* triclinic V₇SbO₂₀ (space group No. 1): ML-r2SCAN+rVV10 (remark: without LO-TO splitting) highest phonon wavenumber at q = 0 (without LO–TO splitting) 1063 cm^-1
* Zn0.25Cd0.75Te/InSb on CdTe(001): ML-HSE06 + spin-orbit coupling (remark: this method failed a lab check) ΔEv (first layer relative to the second layer) -0.65 eV
* tetragonal yttrium silver fluoride (YAgF₄) (space group No. 141): ML-HSE06 hybrid DFT estimated band gap 4.68 eV
* MoSSe monolayer (S side down) in contact with In(101): ML-r2SCAN+rVV10 rigid work of separation 0.49 J/m²